Throughout this document, values are a machine-learned model's estimates of what the named functional would produce, not calculations or measurements. Some random noise has been added.

The predicted relaxed adhesion energy (work per area to split the interface, minimized over which surface keeps the impurity) for TiN(001) on TiSi-ended Ti5Si3(0001) (Mn5Si3 structure) with B at 1/3 monolayer coverage between them (remark: not checked against measurements), using ML-r2SCAN, is 1.90 J/m2.
[ML-HSE06] The binding energy for F on the Sb sublattice with S at an interstitial site as its nearest neighbour in zinc-blende GaSb (remark: all defects neutral) is 3.22 eV.
Result for the first-neighbour pair formed by F at a site normally held by S and an added Cl atom on top of the layer in monolayer MoS2, ML-HSE06 level, neutral-pair binding energy: 1.7 eV.
The short answer is that the ML-HSE06 pair binding energy (energy of the isolated neutral defects minus that of the neutral pair) for SiGe with the Zr-on-Ge substitution sitting right next to Mg on the Si sublattice is 1.9 eV.
Result for the nearest-neighbour pair of C at an interstitial site and H at a site normally held by Ge in germanium, ML-HSE06 level, pairing energy (isolated neutral defects minus neutral pair, positive if bound): 3.3 eV.
ML-r2SCAN+rVV10 predicts the film-substrate work of separation (including relaxation, with the impurity remaining on the surface where it is more stable) for the Ti(0001)/WC-ended ζ-Fe2N-type W2C(110) stack with Al at a coverage of 2/3 ML between the layers (remark: this method has passed no lab check, and failed one on pairs that react) to be 4.7 J/m².
Within ML-HSE06, the neutral binding energy (referenced to the two isolated neutral defects, positive if pairing is favoured) for a defect pair in wurtzite AlN with an interstitial Ti atom next to P at a site normally held by N comes to 1.4 eV.
The interstitial binding energy (relative to the existing neutral cluster and a distant neutral interstitial, positive if bound) for Ru at an interstitial site bound to the vacancy-dopant cluster Zn4V in Ge, according to ML-HSE06, is 2.2 eV.
Our ML-HSE06 estimate of the defect binding energy (pair and separate parts all uncharged, positive means bound) for SiGe, ordered as zinc blende (the real alloy is random) with substitutional Ni on the Ge site sitting right next to B occupying one Si site is -0.05 eV.
Applied to Si occupying one Ge site at the buried interface of TaRh3 (relaxed from COD 1537859)-covered Ge(110) (remark: an idealized interface), ML-r2SCAN gives the best-site segregation energy as -0.4 eV.
With the ML-r2SCAN functional, the segregation energy (minimum dopant energy over interface sites minus its energy within the semiconductor) for interstitial Cl at an interface site in the YPt2/Si(001) stack (remark: an idealized interface) works out to -2.8 eV.
For the pair dissociation energy (energy needed to split the neutral pair into isolated neutral defects) of Fe on the Ge sublattice immediately neighbouring substitutional Be on the Si site in SiGe, ML-HSE06 yields 0.2 eV.
Property: segregation energy (best interface site versus semiconductor bulk, negative values favour pile-up); system: B at a site normally held by Si where La meets Si(111) (remark: an idealized interface); ML-r2SCAN value: -1.2 eV.
Applied to the Ni3Si/Ge(111) interface with a substitutional C atom (remark: an idealized interface), ML-r2SCAN gives the bulk-to-interface segregation energy as -0.62 eV.
Method: ML-HSE06; property: defect-pair binding energy; structure: the Ag-on-Ga substitution and O substituting for Sb in adjacent positions in the GaSb (F-43m) lattice (remark: all defects neutral); value: about 1.25 eV.
Method: ML-HSE06; property: total binding energy; structure: a dopant-vacancy complex of composition As3SeV in germanium (remark: all defects neutral); value: about 6.64 eV.
